Rough figures, taken from calculations and perturbed at random

[approximate DFT-HSE06] wurtzite gallium mononitride, substitutional boron on the gallium site adjacent to substitutional germanium on the gallium site: binding energy (positive if they attract) (Fermi level at mid-gap) = -0.06 eV
[approximate DFT-HSE06] 2H-tungsten(IV) sulfide, substitutional nitrogen on the sulfur site adjacent to substitutional rhenium on the tungsten site (remark: the donor level of Re_W is probably too deep): binding energy (positive if they attract) (N_S(-1) + Re_W(+1) → N_S–Re_W(0)) = 0.33 eV
[approximate DFT-HSE06] zinc-blende gallium monoarsenide (F-43m), gallium-on-arsenic antisite defect adjacent to substitutional nitrogen on the arsenic site: binding energy (positive if they attract) (Ga_As(0) + N_As(0) → Ga_As–N_As(0)) = 0.2 eV
[approximate DFT-HSE06] monoclinic gallium sesquioxide, substitutional sulfur on the oxygen site adjacent to the gallium self-interstitial (remark: S_O–Ga_i(+5) may not be converged): binding energy (positive if they attract) (S_O(+2) + Ga_i(+3) → S_O–Ga_i(+5)) = -0.86 eV
[approximate DFT-HSE06] anatase (titanium(IV) oxide), substitutional yttrium on the titanium site adjacent to substitutional yttrium on the titanium site (remark: the host may rearrange around Y_Ti–Y_Ti(+1); the host may rearrange around Y_Ti(+1)): binding energy (positive if they attract) (Y_Ti(0) + Y_Ti(+1) → Y_Ti–Y_Ti(+1)) = 0.67 eV
[approximate DFT-HSE06] monoclinic hafnium(IV) oxide (P21/c), substitutional barium on the hafnium site adjacent to substitutional strontium on the hafnium site (remark: the host may rearrange around Ba_Hf–Sr_Hf(0); the host may rearrange around Ba_Hf(0); the host may rearrange around Sr_Hf(0)): binding energy (positive if they attract) (between neutral defects) = 2.01 eV
[approximate DFT-HSE06] wurtzite aluminium nitride (P63mc), substitutional oxygen on the nitrogen site adjacent to the nitrogen self-interstitial (remark: O_N–N_i(-2) has rearranged away from the named sites): binding energy (positive if they attract) (O_N(+1) + N_i(-3) → O_N–N_i(-2)) = 4.75 eV
[approximate DFT-HSE06] monoclinic ZrO2 (P21/c), Ta on Zr's site next to a vacancy of O: binding energy (positive if they attract) (Ta_Zr(+1) + v_O(+2) → Ta_Zr–v_O(+3)) = -0.19 eV